Estimated by a model fitted to DFT

ML-predicted HSE06 run on zinc-blende GaP, P vacancy paired with substitutional F on the P site at nearest-neighbour distance finished: binding energy for F_P(+2) + v_P(+1) → F_P–v_P(+3) = -0.06 eV
ML-predicted HSE06 run on wurtzite gallium mononitride, pair made of In replacing Ga and an interstitial vanadium atom finished: binding energy (positive if they attract) (between neutral defects) = 0.18 eV
surrogate HSE06 run on wurtzite ZnO (space group P63mc), B on Zn's site next to Si on Zn's site finished: neutral-state association energy = -0.72 eV
ML-estimated HSE06 run on BN (space group F-43m), nearest-neighbor pair of an iodine atom occupying a nitrogen site and hafnium replacing a boron atom finished: fixed-charge binding energy (q = +3) = -1.34 eV
estimated HSE06 run on zinc-blende CdTe, complex of a Co atom at an interstitial site and a Cr_i interstitial finished: neutral binding energy = 0.34 eV
estimated HSE06 run on monoclinic HfO2, Ti on Hf's site next to interstitial Cu finished: binding energy (attraction positive) for Ti_Hf(-2) + Cu_i(-1) → Ti_Hf–Cu_i(-3) = -0.08 eV
surrogate HSE06 run on Ge-I, one W atom in place of a host Ge atom adjacent to the P-on-Ge substitution finished: binding energy (positive if they attract) (P_Ge(+1) + W_Ge(0) + e⁻ → P_Ge–W_Ge(0)) = 0.48 eV
surrogate HSE06 run on bulk 2H-WSe2, Ta on W's site next to Zr on W's site finished: binding energy (positive if they attract) (Ta_W(-1) + Zr_W(-1) → Ta_W–Zr_W(-2)) = -0.47 eV